Estimates for ideal, clean interfaces

crystal	functional	work per unit area to separate the interface into two free surfaces [J m-2]
t-HfO₂ (100)/SnSe (010) (Cmcm)	ML-r²SCAN+rVV10	0.7
Cmcm TaB(111) on P4/mbm Hf3Ge2(100)	ML-r²SCAN+rVV10	3.9